{"compound": "ClInN2Sr2", "space_group": "R-3m", "method": "ML-DFT (r2SCAN)", "r2SCAN electronic dielectric constant": 4.97}
{"compound": "KLaTeSe", "space_group": "R3m", "method": "ML-hybrid DFT (HSE06)", "clamped-ion dielectric permittivity ε(∞)": 5.31}
{"compound": "strontium thioaluminate (SrAl2S4)", "space_group": "Pc", "method": "ML-r²SCAN and HSE06", "clamped-ion dielectric permittivity ε(∞)": 4.20}
{"compound": "BeMn4O4Se", "space_group": "P1", "method": "ML-r²SCANh", "clamped-ion dielectric permittivity ε(∞)": 4.56}
{"compound": "F6Mg2Ni", "space_group": "P42/mnm", "method": "ML-hybrid DFT (HSE06)", "clamped-ion dielectric permittivity ε(∞)": 2.08}
{"compound": "AlB3Fe2O12Sc2", "space_group": "I-4", "method": "ML-r²SCAN+U and HSE06", "clamped-ion dielectric permittivity ε(∞)": 4.07}
{"compound": "ruthenium(IV) bromide (RuBr4)", "space_group": "P2/c", "method": "ML-hybrid DFT (HSE06)", "clamped-ion dielectric permittivity ε(∞)": 6.14}
{"compound": "HfMoO5", "space_group": "P-1", "method": "ML-DFT (r2SCAN)", "clamped-ion dielectric permittivity ε(∞)": 4.56}
{"compound": "Cu4F6Na2O16SiW4", "space_group": "P-1", "method": "ML-r²SCANh", "clamped-ion dielectric permittivity ε(∞)": 3.41}
{"compound": "AuIn5Se4Te4", "space_group": "Cmm2", "method": "ML-DFT (r2SCAN)", "r2SCAN electronic dielectric constant": 8.9}
{"compound": "barium dibromide (BaBr2)", "space_group": "Pnma", "method": "ML-DFT (r2SCAN)", "r2SCAN electronic dielectric constant": 3.43}
{"compound": "CoLiN", "space_group": "Pnma", "method": "ML-DFT (r2SCAN)", "r2SCAN electronic dielectric constant": 15.5}
{"compound": "AgHg2SScTe3", "space_group": "Pna21", "method": "ML-r²SCANh", "clamped-ion dielectric permittivity ε(∞)": 8.5}
{"compound": "ZnAl2SnO6", "space_group": "P1", "method": "ML-hybrid DFT (HSE06)", "clamped-ion dielectric permittivity ε(∞)": 3.50}
{"compound": "Li3ScTe3", "space_group": "Cmce", "method": "ML-DFT (r2SCAN)", "r2SCAN electronic dielectric constant": 6.72}
{"compound": "Pb2PuO5", "space_group": "C2/m", "method": "ML-r²SCAN+U and HSE06", "clamped-ion dielectric permittivity ε(∞)": 5.23}
{"compound": "LaNb7O19", "space_group": "P321", "method": "ML-DFT (r2SCAN)", "clamped-ion dielectric permittivity ε(∞)": 5.90}
{"compound": "AlN3Sr3", "space_group": "P21/c", "method": "ML-DFT (r2SCAN)", "clamped-ion dielectric permittivity ε(∞)": 5.50}
{"compound": "CdGe6Hf6O26Sn", "space_group": "Cm", "method": "ML-DFT (r2SCAN)", "r2SCAN electronic dielectric constant": 4.11}
{"compound": "Ce6Fr2Li3RbSe12", "space_group": "P-1", "method": "ML-DFT (r2SCAN)", "r2SCAN electronic dielectric constant": 5.08}
{"compound": "F5KNaNbO", "space_group": "P4/nmm", "method": "ML-r²SCAN and HSE06", "clamped-ion dielectric permittivity ε(∞)": 2.01}
{"compound": "CaCl5Cr", "space_group": "C2/c", "method": "ML-hybrid DFT (HSE06)", "clamped-ion dielectric permittivity ε(∞)": 3.17}
{"compound": "MgO8SnV2", "space_group": "C2/m", "method": "ML-DFT (r2SCAN)", "clamped-ion dielectric permittivity ε(∞)": 3.73}
{"compound": "F8MgSc2", "space_group": "C2/m", "method": "ML-DFT (r2SCAN)", "r2SCAN electronic dielectric constant": 2.43}